Surrogate-model predictions

ML-HSE run on 4H-silicon carbide, (Coᵢ + F_{Si}) complex (remark: shallow levels aren't counted) finished: (+/0) charge transition level above the VBM = 1.35 eV
ML-estimated HSE run on wurtzite AlN [P63mc], Fe on Al's site next to O on N's site finished: association energy for (Fe_{Al}–O_{N})[+] from Fe_{Al}[0] + O_{N}[+] (isolated defects minus complex) = 0.14 eV